ML estimates for real and hypothetical materials (not first-principles results)

Compound	Symmetry	Theory	Direct absorption edge (α = 1 μm⁻¹) [eV]
triclinic Sr2CaZnSi3O10	P-1, #2	ML-r²SCAN shifted to the HSE06 gap	6.50
triclinic Rb3Pb2P7O21	P-1, #2	ML-r²SCAN shifted to the HSE06 gap	6.36
rhombohedral Rb2Fe3MoBr15	R-3, #148	ML-r²SCAN+U+rVV10 shifted to the HSE06 gap	1.52
monoclinic Mg6FeNi2BiO11	P2, #3	ML-r²SCAN+U shifted to the HSE06 gap	2.78
CaSbO2Br	Cmcm	ML-r²SCAN shifted to the HSE06 gap	4.64
triclinic BaMn6Te3P2O24	P-1, #2	ML-r²SCAN+U shifted to the HSE06 gap	3.04
Si6H6OPbBr	P21	ML-r²SCAN+rVV10 shifted to the HSE06 gap	2.64
rhombohedral Na8HBr3Cl4	R-3m, #166	ML-r²SCAN+rVV10 shifted to the HSE06 gap	5.50